Machine-learning estimates, not calculations

At the surrogate r²SCAN+rVV10 level, WC(10-11) (P-6m2) deposited on KLaS2(10-11) (R-3m) (remark: this method failed a lab check: work of separation) shows an ideal work of separation of 1.17 J m-2.
At the surrogate r²SCAN+rVV10 level, La(111) deposited on MgO(110) (remark: this method failed a lab check: a work of adhesion's change between two substrates) shows an ideal work of separation of 1.96 J m-2.